Estimated by a model fitted to DFT

Q: What does ML-r2SCAN+rVV10 give for defect chalcopyrite ZnAl2Te4 (100)/cubic InP (100)?
A: The ideal work of separation (W_sep) is 1.3 J m-2.

Q: What does ML-r2SCAN+rVV10 give for cubic YB12 (110)/hexagonal MgTe (11-20) (remark: this method failed a lab check: work of separation)?
A: The ideal work of separation (W_sep) is 1.2 J m-2.

Q: What does ML-r2SCAN+rVV10 give for tetragonal Nb5Te4 (110)/α-Cr2O3 (01-12) (remark: this method failed a lab check: work of separation)?
A: The ideal work of separation (W_sep) is 1.1 J m-2.

Q: What does ML-r2SCAN+rVV10 give for cubic ZnS (110)/cubic Mg2Sn (111)?
A: The ideal work of separation (W_sep) is 0.5 J m-2.